- FeGeCN [Cmc2<sub>1</sub>]: ML-r2SCAN+rVV10 highest phonon frequency 1113 cm-1
- ordered AlSb<sub>0.5</sub>P<sub>0.5</sub> [I-42d]: ML-r²SCAN highest phonon frequency 443 cm-1
- SrIn<sub>2</sub>SnO<sub>6</sub> [R3]: ML-r2SCAN+U highest phonon frequency 635 cm-1
- K<sub>5</sub>NpO<sub>6</sub> [C2/m]: ML-r²SCAN highest phonon frequency 664 cm-1
- Ru<sub>2</sub>P<sub>3</sub> [Fmmm]: ML-r2SCAN+rVV10 highest phonon frequency 487 cm-1
- Si<sub>3</sub>Cr<sub>8</sub>SnS<sub>16</sub> [R3m]: ML-r²SCAN highest phonon frequency 471 cm-1
- Cr<sub>2</sub>Fe<sub>14</sub>As<sub>3</sub>P<sub>7</sub> [I4/mmm]: ML-r²SCAN highest phonon frequency 445 cm-1
- Y<sub>2</sub>NiMnO<sub>6</sub> (yttrium nickel manganite) [P2<sub>1</sub>/c]: ML-r2SCAN+U highest phonon frequency 675 cm-1
- BaAlGeH [P3m1]: ML-r²SCAN highest phonon frequency 1381 cm-1
- Na<sub>2</sub>CaNpSe<sub>4</sub> [P2/m]: ML-r2SCAN+rVV10 highest phonon frequency 249 cm-1
- SrGa<sub>5</sub> [Cmcm]: ML-r²SCAN highest phonon frequency 238 cm-1
- NdAlTeO<sub>6</sub> [P-31c]: ML-r²SCAN highest phonon frequency 786 cm-1